Calculated results with some random noise added

monoclinic HfO2 (P21/c), tin-on-hafnium substitution paired with a scandium-on-hafnium substitution
functional: approximate HSE06
binding energy (positive if bound) for neutral pair from neutral constituents: 0.22 eV